Machine-learning estimates, not calculations

Calculations on a complex of substitutional barium on the indium sublattice and interstitial nitrogen in zinc-blende InP with estimated HSE06 yield an energy released by the reaction Ba_In(-1) + N_i(-1) → Ba_In–N_i(-2) of -0.05 eV. Calculations on the 1NN complex of Be substituting for Zn with one Mg atom in place of a host Zn atom in zinc-blende ZnS with estimated HSE06 (remark: shallow levels aren't counted) yield an energy of the +1/0 transition above the valence band top of 0.07 eV.